1. amorphous Mo73Ge27 oxide: ML-r2SCAN with HSE06's shift (remark: a learned potential made the glass; this method failed a lab check) estimated band gap energy by the Tauc method 4.05 eV
2. a-Se₀.₈₃In₀.₀₈Sb₀.₀₇Te₀.₀₂: ML-r2SCAN with HSE06's shift (remark: a learned potential made the glass; this method failed a lab check) estimated band gap energy by the Tauc method 1.19 eV
3. Bi₀.₇₅Y₀.₂Al₀.₀₅ metallic glass: ML-r2SCAN with HSE06's shift (remark: a learned potential made the glass; this method failed a lab check) estimated band gap energy by the Tauc method 1.27 eV
4. amorphous silicon aluminum boron oxynitride (Al/(Si+Al+B) = 0.26, B/(Si+Al+B) = 0.06, N/(N+O) = 0.6): ML-r2SCAN with HSE06's shift (remark: a learned potential made the glass; this method failed a lab check) estimated band gap energy by the Tauc method 4.96 eV
5. a-Te₀.₇₂P₀.₂₈: ML-r2SCAN with HSE06's shift (remark: a learned potential made the glass; this method failed a lab check) estimated band gap energy by the Tauc method 0.57 eV
6. a-Nb₀.₅₅Sb₀.₂₅S₀.₂: ML-r2SCAN with HSE06's shift (remark: a learned potential made the glass; this method failed a lab check) estimated band gap energy by the Tauc method 2.25 eV
7. a-Te₀.₆₁Ge₀.₂₆Si₀.₀₇Se₀.₀₆: ML-r2SCAN with HSE06's shift (remark: a learned potential made the glass; this method failed a lab check) estimated band gap energy by the Tauc method 0.64 eV
8. a-In₀.₆₂Te₀.₃₅Se₀.₀₃: ML-r2SCAN with HSE06's shift (remark: a learned potential made the glass; this method failed a lab check) estimated band gap energy by the Tauc method 0.36 eV
9. a-Si₀.₅₁Ta₀.₄Te₀.₀₉: ML-r2SCAN with HSE06's shift (remark: a learned potential made the glass; this method failed a lab check) estimated band gap energy by the Tauc method 2.37 eV
10. amorphous Te86Co14 oxide: ML-r2SCAN with HSE06's shift (remark: a learned potential made the glass; this method failed a lab check) estimated band gap energy by the Tauc method 3.47 eV
11. amorphous Si79B18P3 oxide: ML-r2SCAN with HSE06's shift (remark: a learned potential made the glass; this method failed a lab check) estimated band gap energy by the Tauc method 8.18 eV
12. a-Al₀.₃₄Hf₀.₃Y₀.₁₈Ba₀.₁₈O₁.₅₆: ML-r2SCAN with HSE06's shift (remark: a learned potential made the glass; this method failed a lab check) estimated band gap energy by the Tauc method 5.60 eV
13. a-Ti₀.₆₃Sn₀.₃₇O₂: ML-r2SCAN with HSE06's shift (remark: a learned potential made the glass; this method failed a lab check) estimated band gap energy by the Tauc method 3.86 eV
14. a-Se₀.₄₄Ag₀.₂₇Te₀.₁₉In₀.₁: ML-r2SCAN with HSE06's shift (remark: a learned potential made the glass; this method failed a lab check) estimated band gap energy by the Tauc method 0.65 eV
15. amorphous As52Sb15S33: ML-r2SCAN with HSE06's shift (remark: a learned potential made the glass; this method failed a lab check) estimated band gap energy by the Tauc method 1.10 eV
16. a-Ta₀.₅₉S₀.₃₃As₀.₀₄Se₀.₀₄: ML-r2SCAN with HSE06's shift (remark: a learned potential made the glass; this method failed a lab check) estimated band gap energy by the Tauc method 2.70 eV
17. amorphous Hf90Al10 oxynitride with 25% N: ML-r2SCAN with HSE06's shift (remark: a learned potential made the glass; this method failed a lab check) estimated band gap energy by the Tauc method 3.84 eV
18. amorphous yttrium boron oxynitride (B/(Y+B) = 0.2, N/(N+O) = 0.12): ML-r2SCAN with HSE06's shift (remark: a learned potential made the glass; this method failed a lab check) estimated band gap energy by the Tauc method 4.21 eV
19. a-Zr₀.₄₈Ti₀.₃₇Hf₀.₁Ta₀.₀₅O₂.₀₂: ML-r2SCAN with HSE06's shift (remark: a learned potential made the glass; this method failed a lab check) estimated band gap energy by the Tauc method 4.31 eV
20. a-Si₀.₆₄W₀.₂₈B₀.₀₈O₂.₂₄: ML-r2SCAN with HSE06's shift (remark: a learned potential made the glass; this method failed a lab check) estimated band gap energy by the Tauc method 4.56 eV
21. amorphous hafnium strontium oxynitride (Sr/(Hf+Sr) = 0.23, N/(N+O) = 0.35): ML-r2SCAN with HSE06's shift (remark: a learned potential made the glass; this method failed a lab check) estimated band gap energy by the Tauc method 3.55 eV
22. a-Si₀.₇₄Y₀.₁₈Sn₀.₀₈O₁.₉₁: ML-r2SCAN with HSE06's shift (remark: a learned potential made the glass; this method failed a lab check) estimated band gap energy by the Tauc method 5.52 eV
23. a-Si₀.₄₅Ge₀.₃₃W₀.₁₅Sn₀.₀₇O₂.₁₅: ML-r2SCAN with HSE06's shift (remark: a learned potential made the glass; this method failed a lab check) estimated band gap energy by the Tauc method 4.74 eV
24. amorphous As37Zr7Se39Te17: ML-r2SCAN with HSE06's shift (remark: a learned potential made the glass; this method failed a lab check) estimated band gap energy by the Tauc method 1.16 eV
25. amorphous Ge16Se84: ML-r2SCAN with HSE06's shift (remark: a learned potential made the glass; this method failed a lab check) estimated band gap energy by the Tauc method 1.67 eV
26. amorphous Sb96Y4 oxynitride with 85% N: ML-r2SCAN with HSE06's shift (remark: a learned potential made the glass; this method failed a lab check) estimated band gap energy by the Tauc method 2.07 eV
27. a-Se₀.₉₃S₀.₀₅Sb₀.₀₂: ML-r2SCAN with HSE06's shift (remark: a learned potential made the glass; this method failed a lab check) estimated band gap energy by the Tauc method 1.45 eV
28. amorphous Ti51Bi39La10 oxide: ML-r2SCAN with HSE06's shift (remark: a learned potential made the glass; this method failed a lab check) estimated band gap energy by the Tauc method 3.67 eV
29. amorphous Fe52Bi25Ti18Hf5 oxide: ML-r2SCAN with HSE06's shift (remark: a learned potential made the glass; this method failed a lab check) estimated band gap energy by the Tauc method 3.68 eV
30. a-Ge₀.₇₇Te₀.₂₃: ML-r2SCAN with HSE06's shift (remark: a learned potential made the glass; this method failed a lab check) estimated band gap energy by the Tauc method 0.34 eV
31. a-S₀.₆₈Sb₀.₂₈As₀.₀₄: ML-r2SCAN with HSE06's shift (remark: a learned potential made the glass; this method failed a lab check) estimated band gap energy by the Tauc method 1.82 eV
32. amorphous titanium lanthanum silicon aluminum oxynitride (La/(Ti+La+Si+Al) = 0.21, Si/(Ti+La+Si+Al) = 0.08, Al/(Ti+La+Si+Al) = 0.02, N/(N+O) = 0.5): ML-r2SCAN with HSE06's shift (remark: a learned potential made the glass; this method failed a lab check) estimated band gap energy by the Tauc method 3.10 eV